AuBaBi2 (space group P-3m1) by ML-r2SCAN+rVV10 -> bulk elastic modulus 46.9 GPa